Estimated by a model fitted to DFT

According to ML-predicted r²SCAN+rVV10, hexagonal AuSn(10$\bar{1}$0) grown on wolframite-type ZnWO$_4$(110) (remark: this method failed a lab check: work of separation) has a work of separation per unit area of 0.75 J m⁻².
According to ML-predicted r²SCAN+rVV10, tetragonal MnPd(101) grown on scheelite-type CaWO$_4$(101) (remark: this method failed a lab check: work of separation) has a work of separation per unit area of 0.88 J m⁻².
At the ML-predicted r²SCAN+rVV10 level, Fm-3m MgO(100) on R-3m KLaS2(10-14) shows a work of separation per unit area of 0.4 J m⁻².
According to ML-predicted r²SCAN+rVV10, hexagonal LaSeF(10$\bar{1}$2) grown on rhombohedral Bi$_2$GeTe$_4$(0001) has a work of separation per unit area of 0.38 J m⁻².
At the ML-predicted r²SCAN+rVV10 level, hexagonal ScB$_2$(11$\bar{2}$0) grown on cubic RbF(100) (remark: this method failed a lab check: work of separation) shows a work of separation per unit area of 0.82 J m⁻².
According to ML-predicted r²SCAN+rVV10, hexagonal LiPd(10$\bar{1}$0) grown on cubic YPt$_3$(110) has a work of separation per unit area of 3.69 J m⁻².
At the ML-predicted r²SCAN+rVV10 level, cubic RhSi(111) grown on rhombohedral CaSnF$_6$(01$\bar{1}$2) (remark: this method failed a lab check: work of separation) shows a work of separation per unit area of 0.58 J m⁻².
At the ML-predicted r²SCAN+rVV10 level, Fm-3m Co2MnGa(110) on I4/mmm La2BiO2(101) shows a work of separation per unit area of 1.78 J m⁻².
At the ML-predicted r²SCAN+rVV10 level, cubic ZrRu(100) grown on rhombohedral LaAlO$_3$(01$\bar{1}$2) (remark: this method failed a lab check: work of separation) shows a work of separation per unit area of 1.64 J m⁻².
At the ML-predicted r²SCAN+rVV10 level, tetragonal Sr$_2$TiO$_4$(001) grown on monoclinic As$_2$Te$_3$(001) shows a work of separation per unit area of 0.49 J m⁻².
According to ML-predicted r²SCAN+rVV10, Li(110) on MgSiN2(100) (β-NaFeO2 structure) (remark: this method failed its lab check) has an interface separation energy of 1.7 J m⁻².
At the ML-predicted r²SCAN+rVV10 level, tetragonal Ba$_2$Nb$_5$O$_9$(001) grown on B1 HoS(100) shows a work of separation per unit area of 1.55 J m⁻².
According to ML-predicted r²SCAN+rVV10, orthorhombic As$_2$SO$_6$(001) grown on orthorhombic BeSiN$_2$(100) has a work of separation per unit area of 1.19 J m⁻².
According to ML-predicted r²SCAN+rVV10, α-Co$_2$Si(101) grown on cubic InP(111)A (remark: this method failed a lab check: work of separation) has a work of separation per unit area of 2.63 J m⁻².
At the ML-predicted r²SCAN+rVV10 level, P4/mmm MnPd(001) on Fm-3m TiN(100) shows a work of separation per unit area of 2.35 J m⁻².
At the ML-predicted r²SCAN+rVV10 level, tetragonal Mo$_3$B$_2$(110) grown on B2 ThTe(110) shows a work of separation per unit area of 3.23 J m⁻².
According to ML-predicted r²SCAN+rVV10, face-centered cubic Pt(100) grown on monoclinic TaON(111) (remark: this method failed a lab check: work of separation) has a work of separation per unit area of 2.1 J m⁻².
According to ML-predicted r²SCAN+rVV10, cubic BaS(100) grown on cubic AgBr(100) has a work of separation per unit area of 0.72 J m⁻².
At the ML-predicted r²SCAN+rVV10 level, 3C-Ag(110) grown on pyrite CuS$_2$(110) shows a work of separation per unit area of 1.41 J m⁻².
According to ML-predicted r²SCAN+rVV10, cubic Nb$_3$Pt(100) grown on monoclinic Pd$_7$Se$_2$(10$\bar{1}$) has a work of separation per unit area of 4.22 J m⁻².
According to ML-predicted r²SCAN+rVV10, NiAs-type RhTe(10$\bar{1}$1) grown on low-temperature CrI$_3$(0001) (remark: this method failed a lab check: work of separation) has a work of separation per unit area of 0.37 J m⁻².
According to ML-predicted r²SCAN+rVV10, tetragonal Hf$_3$Te$_2$(001) grown on pyrochlore Bi$_2$Ir$_2$O$_7$(100) has a work of separation per unit area of 0.55 J m⁻².
At the ML-predicted r²SCAN+rVV10 level, anti-K2NiF4-type Ca$_4$P$_2$O(001) grown on hexagonal BeO(11$\bar{2}$0) shows a work of separation per unit area of 0.73 J m⁻².
According to ML-predicted r²SCAN+rVV10, cubic Si(111) grown on A-Nd$_2$O$_3$(0001) has a work of separation per unit area of 1.45 J m⁻².
According to ML-predicted r²SCAN+rVV10, TiAl3-type NbGa$_3$(112) grown on cubic SrTe(100) (remark: this method failed a lab check: work of separation) has a work of separation per unit area of 0.84 J m⁻².
At the ML-predicted r²SCAN+rVV10 level, Fm-3m Au(111) on P63/mmc Tc(0001) shows a work of separation per unit area of 3.28 J m⁻².
According to ML-predicted r²SCAN+rVV10, Fd-3m NdMg2(111) on Fm-3m Ag(111) has a work of separation per unit area of 1.94 J m⁻².
According to ML-predicted r²SCAN+rVV10, NaCl-type KI(100) grown on cubic LiCl(100) has a work of separation per unit area of 0.23 J m⁻².
According to ML-predicted r²SCAN+rVV10, R-3m PtCoO2(0001) on P41212 SiO2(001) (remark: this method failed a lab check: work of separation) has a work of separation per unit area of 2.92 J m⁻².
At the ML-predicted r²SCAN+rVV10 level, Ir(001) on MoB(110) (α-MoB structure) (remark: this method has passed no lab check, and failed one on pairs that react) shows an interface separation energy of 5.15 J m⁻².
According to ML-predicted r²SCAN+rVV10, trigonal Ta$_2$C(01$\bar{1}$1) grown on cubic CoSi(111) has a work of separation per unit area of 4.31 J m⁻².
According to ML-predicted r²SCAN+rVV10, orthorhombic LaYO$_3$(100) grown on 3R-CuCrO$_2$(1$\bar{1}$02) has a work of separation per unit area of 1.82 J m⁻².